monoclinic Ge$_{5}$Si$_{11}$ (Cm, no. 8), B incorporated on the Ge sublattice; ML-r²SCAN with HSE06 band edges (remark: further charges may be stable); transition level ε(0/-) measured from the VBM: 0.02 eV
tetragonal AlO(NO$_{3}$) (I$\bar{4}$, no. 82), W incorporated on the N sublattice; ML-HSE06 hybrid DFT (remark: further charges may be stable); transition level ε(0/-) measured from the VBM: 5.33 eV
orthorhombic CaSO$_{4}$ (Cmcm, no. 63), Fe incorporated on the Ca sublattice; ML-r²SCAN with HSE06 band edges (remark: further charges may be stable); transition level ε(0/-) measured from the VBM: 5.86 eV
trigonal SrSi$_{4}$O$_{9}$ (P321, no. 150), N incorporated on the O sublattice; ML-r²SCAN with HSE06 band edges (remark: further charges may be stable); transition level ε(0/-) measured from the VBM: 2.46 eV
tetragonal Cu$_{2}$CdGeS$_{4}$ (I$\bar{4}$2m, no. 121), Ru incorporated on the Ge sublattice; ML-r²SCAN with HSE06 band edges (remark: further charges may be stable); transition level ε(0/-) measured from the VBM: 1.23 eV
rhombohedral Al$_{17}$Si$_{2}$P$_{17}$ (R3m, no. 160), Pd incorporated on the P sublattice; ML-HSE06 hybrid DFT (remark: further charges may be stable); transition level ε(0/-) measured from the VBM: 0.91 eV
orthorhombic LuNbO$_{3}$ (Pbca, no. 61), interstitial Nb; ML-r²SCAN with HSE06 band edges (remark: further charges may be stable); transition level ε(0/-) measured from the VBM: 1.41 eV
CuInGeCl4 (I-4), Co on Ge's site; ML-r²SCAN with HSE06 band edges (remark: further charges may be stable); transition level ε(0/-) measured from the VBM: 1.89 eV
monoclinic K$_{2}$CdSiTeSe$_{3}$ (Cm, no. 8), Te monovacancy; ML-HSE06 hybrid DFT (remark: further charges may be stable); transition level ε(0/-) measured from the VBM: 2.23 eV
orthorhombic Li$_{2}$ZnSiS$_{4}$ (Pmn2$_{1}$, no. 31), Zn monovacancy; ML-r²SCAN with HSE06 band edges (remark: further charges may be stable); transition level ε(0/-) measured from the VBM: 1.24 eV
orthorhombic Sr$_{2}$GaAlSe$_{5}$ (Cmc2$_{1}$, no. 36), Li incorporated on the Sr sublattice; ML-HSE06 hybrid DFT (remark: further charges may be stable); transition level ε(0/-) measured from the VBM: 0.37 eV
monoclinic BaSiO$_{3}$ (C2/c, no. 15), As incorporated on the Si sublattice; ML-r²SCAN with HSE06 band edges (remark: further charges may be stable); transition level ε(0/-) measured from the VBM: 3.70 eV
Fr5Np2S4Cl9 (Immm), Fr vacancy; ML-r²SCAN+rVV10 with HSE06 band edges (remark: further charges may be stable); transition level ε(0/-) measured from the VBM: 0.99 eV
Sc4B6O15 (R3), Ni on Sc's site; ML-r²SCAN with HSE06 band edges (remark: further charges may be stable); transition level ε(0/-) measured from the VBM: 1.89 eV
tetragonal AlAsO$_{4}$ (I4$_{1}$/amd, no. 141), Mg incorporated on the Al sublattice; ML-r²SCAN with HSE06 band edges (remark: further charges may be stable); transition level ε(0/-) measured from the VBM: 1.35 eV
monoclinic SrInF$_{5}$ (C2/c, no. 15), interstitial F; ML-r²SCAN with HSE06 band edges (remark: further charges may be stable); transition level ε(0/-) measured from the VBM: 2.21 eV
Cd2GeSiAs4 (I-4), Cd vacancy; ML-r²SCAN+rVV10 with HSE06 band edges (remark: further charges may be stable); transition level ε(0/-) measured from the VBM: 0.05 eV
Al2SbAs (I-42d), Zn on Al's site; ML-DD-RSH-CAM (remark: further charges may be stable); transition level ε(0/-) measured from the VBM: 0.05 eV
monoclinic MgSnNP (Cc, no. 9), N monovacancy; ML-HSE06 hybrid DFT (remark: further charges may be stable); transition level ε(0/-) measured from the VBM: 1.66 eV
Sb2SeS2 (C2), Mg on Se's site; ML-HSE06 hybrid DFT (remark: further charges may be stable); transition level ε(0/-) measured from the VBM: 1.20 eV
rhombohedral Sr$_{3}$Cr$_{2}$S$_{6}$ (R$\bar{3}$c, no. 167), Sr monovacancy; ML-HSE06 hybrid DFT (remark: further charges may be stable); transition level ε(0/-) measured from the VBM: 0.40 eV
cubic Cu$_{3}$NbTe$_{4}$ (P$\bar{4}$3m, no. 215), antisite Nb on the Cu sublattice; ML-DD-RSH-CAM (remark: further charges may be stable); transition level ε(0/-) measured from the VBM: 1.32 eV
orthorhombic BaCuScTe$_{2}$Se (Cmcm, no. 63), N incorporated on the Se sublattice; ML-DD-RSH-CAM (remark: further charges may be stable); transition level ε(0/-) measured from the VBM: 0.00 eV
hexagonal BaAgSb (P6$_{3}$/mmc, no. 194), C incorporated on the Sb sublattice; ML-r²SCAN+rVV10 with HSE06 band edges (remark: further charges may be stable); transition level ε(0/-) measured from the VBM: 0.01 eV